Formula & Functional & Remark & Valence band discontinuity ΔE$_v$ (positive if higher in the first layer) [eV] \\
\hline
Si$_{0.25}$Ge$_{0.75}$/Si$_{0.34375}$Ge$_{0.65625}$ heterojunction grown on Si$_{0.625}$Ge$_{0.375}$(001) & ML-HSE06 with spin–orbit coupling & this method failed a lab check & 0.10 \\
In0.4375Ga0.5625As/InAs0.125P0.875 on InP(001) & ML-HSE06 with spin–orbit coupling & this method failed a lab check & 0.37 \\
In$_{0.1875}$Al$_{0.8125}$Sb/Al$_{0.625}$Ga$_{0.375}$As$_{0.125}$Sb$_{0.875}$ heterojunction grown on InAs(001) & ML-HSE06 with spin–orbit coupling & this method failed a lab check & 0.06 \\
InAs$_{0.75}$Sb$_{0.25}$/In$_{0.875}$Al$_{0.125}$As$_{0.8125}$P$_{0.1875}$ heterojunction grown on In$_{0.625}$Al$_{0.375}$As(110) & ML-HSE06 with spin–orbit coupling & this method failed a lab check & 0.57 \\
AlAs0.25Sb0.75/InAs on GaSb(001) & ML-HSE06 with spin–orbit coupling & this method failed a lab check & 0.10 \\
In0.375Al0.625Sb/InSb on InAs(110) & ML-HSE06 with spin–orbit coupling & this method failed a lab check & -0.45 \\
AlAs$_{0.1875}$P$_{0.625}$Sb$_{0.1875}$/GaP heterojunction grown on GaAs(001) & ML-HSE06 with spin–orbit coupling & this method failed a lab check & -0.13 \\
Si$_{0.8125}$Ge$_{0.1875}$/Si$_{0.125}$Ge$_{0.875}$ heterojunction grown on GaAs(001) & ML-HSE06 with spin–orbit coupling & this method failed a lab check & -0.40 \\